Surrogate-model predictions

estimated HSE06 run on 4H-SiC, 0 state of As_C + V_C complex finished: migration enthalpy = 4.08 eV
ML-predicted r2SCAN run on In2O3, Ba(In) diffusing via V(In) with charge -4, bixbyite finished: migration barrier = 2.42 eV